Estimated by a model fitted to DFT

Mo migration by the interstitial mechanism in TiO2 in P42/mnm (rutile, charge +3) was studied in estimated r2SCAN meta-GGA, where its migration barrier equals 1.76 eV.

Interstitial Sr diffusion in 4H-silicon carbide (+2 charge state) was studied in ML-HSE06 hybrid DFT, where its migration barrier equals 2.17 eV.